Machine-learning estimates.

ML-r2SCAN+rVV10 run on Eu-Nb compound Eu2Nb (space group P63/mmc, no. 194) finished: shear modulus of elasticity = 16 GPa
ML-r2SCAN meta-GGA run on FeBaB2S5 (space group P21/c, no. 14) finished: shear modulus of elasticity = 19 GPa
ML-r2SCAN meta-GGA run on Y-Mg-Pd-Ga compound YMgPd4Ga2 (space group R-3m, no. 166) finished: shear modulus of elasticity = 32 GPa
ML-r2SCAN meta-GGA run on Ti2InCu9GeC (space group Amm2) finished: shear modulus of elasticity = 59 GPa
ML-r2SCAN+rVV10 run on AgInGeTe4 (space group I-4) finished: shear modulus of elasticity = 16 GPa
ML-r2SCAN+rVV10 run on mercury beryllium oxide (HgBe3O4) (space group Pmn21, no. 31) finished: shear modulus of elasticity = 85 GPa
ML-r2SCAN meta-GGA run on Cs-Rb-In compound CsRb2In6 (space group I4/mmm, no. 139) finished: shear modulus of elasticity = 10 GPa
ML-r2SCAN meta-GGA run on Sc6Cu5Ag3Sb3Pd7 (space group Cmmm) finished: shear modulus of elasticity = 45 GPa
ML-r2SCAN meta-GGA run on yttrium iridium phosphide (Y2IrP10) (space group Immm, no. 71) finished: shear modulus of elasticity = 59 GPa
ML-DFT (PBEsol) run on yttrium molybdenum nitride (Y2MoN3) (space group C2/m, no. 12) finished: shear modulus of elasticity = 137 GPa
ML-r2SCAN meta-GGA run on niobium manganese iron germanide (Nb2Mn2Fe2Ge5) (space group Ibam, no. 72) finished: shear modulus of elasticity = 79 GPa
ML-r2SCAN+U run on calcium thallium oxide (CaTlO3) (space group P-1, no. 2) finished: shear modulus of elasticity = 35 GPa
ML-r2SCAN+rVV10 run on Mn2Be2Zn9P2Te10 (space group P-4m2, no. 115) finished: shear modulus of elasticity = 28 GPa
ML-r2SCAN meta-GGA run on Sc2In2Sn7Ge2Ru (space group P-4m2, no. 115) finished: shear modulus of elasticity = 30 GPa
ML-r2SCAN meta-GGA run on GSGG (Ga3Sc2Gd3O12) finished: shear modulus of elasticity = 80 GPa
ML-r2SCAN+U+rVV10 run on lead scandium plutonium oxide (PbScPuO6) (space group P-31c, no. 163) finished: shear modulus of elasticity = 40 GPa